Machine-learning estimates, not calculations

orthorhombic yttrium fluoride, Pd diffusing interstitially, q=+2 by ML-predicted r²SCAN => migration barrier 1.82 eV
α-quartz germanium dioxide, B diffusing interstitially, q=+3 by ML-estimated r²SCAN => migration barrier 0.88 eV
diamond-cubic germanium, Ta diffusing interstitially, q=+2 by estimated r²SCAN => migration barrier 1.57 eV
HfO2 (Pca21), Sn on Hf's site next to a vacancy of O by estimated HSE => binding energy of the complex (Sn(Hf)⁰ + V(O)⁰ -> (Sn(Hf)-V(O))⁰, > 0 is attractive) 1.54 eV